Output of a DFT surrogate for real and hypothetical materials

ML-r2SCAN+rVV10 run on (100)-oriented Zn₅Ga₆Bi₂Te₁₅Pd₃Au₂ surface in P4/nmm finished: E_vac − EF = 4.68 eV